These calculated values have been blurred a little, so none is exact

baddeleyite-type hafnium oxide, Cuᵢ–Zr_Hf complex by approximate HSE06 => E_bind ((Zr_Hf-Cuᵢ)•• from Zr_Hf× + Cuᵢ••, positive if bound) -0.29 eV